ML-r2SCAN predicts that the IrPd–a-HfO2 interface (remark: a learned potential made the glass; this method failed a lab check) has an effective work function of the metal on the dielectric of 4.8 eV.

ML-r2SCAN predicts that the Pt3Mn–a-Al2O3 interface (remark: a learned potential made the glass; this method failed a lab check) has an effective work function of the metal on the dielectric of 5.2 eV.

ML-r2SCAN predicts that crystalline Zn on amorphous HfSiO4 with 7 O/nm² between them (remark: a learned potential made the glass; this method failed a lab check) has an effective work function of the metal on the dielectric of 4.7 eV.

ML-r2SCAN gives largely disordered RuZr on amorphous Al2O3 (remark: a learned potential made the glass; this method failed a lab check) an effective work function of the metal on the dielectric of 3.7 eV.

ML-r2SCAN gives the largely disordered NbPt–a-ZrO2 interface, interfacial oxygen 7 nm⁻² (remark: a learned potential made the glass; this method failed a lab check) an effective work function of the metal on the dielectric of 4.4 eV.

ML-r2SCAN predicts that the NiCd–a-ZrO2 interface (remark: a learned potential made the glass; this method failed a lab check) has an effective work function of the metal on the dielectric of 3.9 eV.

ML-r2SCAN predicts that the Ni3Si–a-HfO2 interface, interfacial oxygen 4.5 nm⁻² (remark: a learned potential made the glass; this method failed a lab check) has an effective work function of the metal on the dielectric of 4.9 eV.

ML-r2SCAN gives the Pt3Cu–a-HfO2 interface (remark: a learned potential made the glass; this method failed a lab check) an effective work function of the metal on the dielectric of 4.9 eV.

ML-r2SCAN gives the crystalline OsC–a-ZrO2 interface (remark: a learned potential made the glass; this method failed a lab check) an effective work function of the metal on the dielectric of 4.5 eV.

ML-r2SCAN predicts that crystalline Ir3Cu on amorphous SiO2 (remark: a learned potential made the glass; this method failed a lab check) has an effective work function of the metal on the dielectric of 5.0 eV.

ML-r2SCAN gives largely disordered Hf3Be on amorphous ZrO2 with 4.5 O/nm² between them (remark: a learned potential made the glass; this method failed a lab check) an effective work function of the metal on the dielectric of 3.5 eV.

ML-r2SCAN gives crystalline ScWN2 on amorphous HfO2 (remark: a learned potential made the glass; this method failed a lab check) an effective work function of the metal on the dielectric of 3.7 eV.

ML-r2SCAN gives the crystalline NbZrN2–a-Al2O3 interface (remark: a learned potential made the glass; this method failed a lab check) an effective work function of the metal on the dielectric of 4.1 eV.

ML-r2SCAN predicts that the crystalline W3MoN4–a-HfO2 interface, interfacial oxygen 4.5 nm⁻² (remark: a learned potential made the glass; this method failed a lab check) has an effective work function of the metal on the dielectric of 4.9 eV.

ML-r2SCAN gives La3Ti on amorphous SiO2 (remark: a learned potential made the glass; this method failed a lab check) an effective work function of the metal on the dielectric of 3.1 eV.

ML-r2SCAN predicts that the Zn3Sn–a-HfO2 interface, interfacial oxygen 2 nm⁻² (remark: a learned potential made the glass; this method failed a lab check) has an effective work function of the metal on the dielectric of 4.4 eV.

ML-r2SCAN predicts that the crystalline Mo3HfC4–a-HfO2 interface, interfacial oxygen 2 nm⁻² (remark: a learned potential made the glass; this method failed a lab check) has an effective work function of the metal on the dielectric of 4.0 eV.

ML-r2SCAN gives the Ag3Au–a-HfO2 interface (remark: a learned potential made the glass; this method failed a lab check) an effective work function of the metal on the dielectric of 4.2 eV.

ML-r2SCAN gives the Ta3V–a-Al2O3 interface (remark: a learned potential made the glass; this method failed a lab check) an effective work function of the metal on the dielectric of 3.8 eV.

ML-r2SCAN predicts that Ni3Ti on amorphous SiO2 (remark: a learned potential made the glass; this method failed a lab check) has an effective work function of the metal on the dielectric of 4.2 eV.

ML-r2SCAN predicts that the Co3Rh–a-HfO2 interface (remark: a learned potential made the glass; this method failed a lab check) has an effective work function of the metal on the dielectric of 4.4 eV.

ML-r2SCAN predicts that the IrV–a-Al2O3 interface, interfacial oxygen 7 nm⁻² (remark: a learned potential made the glass; this method failed a lab check) has an effective work function of the metal on the dielectric of 5.4 eV.

ML-r2SCAN predicts that the RhTi–a-HfSiO4 interface (remark: a learned potential made the glass; this method failed a lab check) has an effective work function of the metal on the dielectric of 4.2 eV.

ML-r2SCAN predicts that the crystalline V3HfC4–a-HfO2 interface, interfacial oxygen 2 nm⁻² (remark: a learned potential made the glass; this method failed a lab check) has an effective work function of the metal on the dielectric of 5.0 eV.